Estimates for ideal, clean interfaces

ML-r2SCAN+rVV10 predicts that the CoSi (100)/TiS3 (10-1) interface (remark: this method failed a lab check: work of separation) has a work of separation of 1.15 J/m².
ML-r2SCAN+rVV10 gives I4/mmm Pt2Si(101) on P42/mnm MnF2(100) (remark: this method failed a lab check: work of separation) a work of separation of 0.43 J/m².
ML-r2SCAN+rVV10 gives the Ti2AlC (0001)/tetragonal YSi2 (001) interface a work of separation of 3.71 J/m².
ML-r2SCAN+rVV10 predicts that the TbMg (100)/Ba2ZrS4 (101) interface (remark: this method failed a lab check: work of separation) has a work of separation of 1.98 J/m².
ML-r2SCAN+rVV10 gives the Pb (100)/Mo5Si3 (100) interface a work of separation of 2.37 J/m².
ML-r2SCAN+rVV10 predicts that the MnPd (101)/Zr5Al3C (10-11) interface has a work of separation of 3.22 J/m².
ML-r2SCAN+rVV10 predicts that the TaC (100)/Ti5Se4 (110) interface has a work of separation of 1.16 J/m².
ML-r2SCAN+rVV10 gives the Na (110)/MnSb (10-11) interface a work of separation of 1.29 J/m².
ML-r2SCAN+rVV10 predicts that the Mo5Si3 (110)/MgPd (100) interface has a work of separation of 3.77 J/m².
ML-r2SCAN+rVV10 gives CuZn (110) on an α-silicon nitride-structured Si3N4 (0001) substrate (remark: this method failed its lab check) a work of separation of 1.43 J/m².
ML-r2SCAN+rVV10 gives the La2O2Se (0001)/TiS3 (001) interface a work of separation of 0.5 J/m².
ML-r2SCAN+rVV10 predicts that Os (0001) on a N-ended ε-TaN-structured TaN (11−21) substrate (remark: this method has passed no lab check, and failed one on pairs that react) has a work of separation of 3.2 J/m².
ML-r2SCAN+rVV10 predicts that Na (110) on an O-ended PdCoO2 (0001) substrate (remark: this method has passed no lab check, and failed one on pairs that react) has a work of separation of 3.39 J/m².
ML-r2SCAN+rVV10 predicts that Im-3m Na(110) on P6/mmm NbB2(0001) has a work of separation of 1.83 J/m².
ML-r2SCAN+rVV10 predicts that the ScAs (100)/Nb2Se (001) interface has a work of separation of 0.85 J/m².
ML-r2SCAN+rVV10 predicts that the Hf5Si3 (0001)/HfRu (111) interface has a work of separation of 5.52 J/m².
ML-r2SCAN+rVV10 predicts that the CaTi2O4 (001)/PbO (100) interface (remark: this method failed a lab check: work of separation) has a work of separation of 0.63 J/m².
ML-r2SCAN+rVV10 gives the Ti2AlC (0001)/NiS (11-20) interface a work of separation of 4.01 J/m².
ML-r2SCAN+rVV10 predicts that the fcc Co (111)/BaTe2 (101) interface (remark: this method failed a lab check: work of separation) has a work of separation of 1.83 J/m².
ML-r2SCAN+rVV10 gives the SrZn2As2 (0001)/RbYS2 (0001) interface a work of separation of 0.27 J/m².
ML-r2SCAN+rVV10 predicts that the Nb (111)/NbAs (103) interface has a work of separation of 3.18 J/m².
ML-r2SCAN+rVV10 gives the Rb2PbCl6 (110)/InAs (110) interface a work of separation of 0.71 J/m².
ML-r2SCAN+rVV10 predicts that the Ti4O5 (101)/Hf2S (10-10) interface has a work of separation of 2.65 J/m².
ML-r2SCAN+rVV10 gives Ba(110) on V-ended SrVO3(001) (cubic perovskite structure) (remark: this method has passed no lab check, and failed one on pairs that react) a work of separation of 2.14 J/m².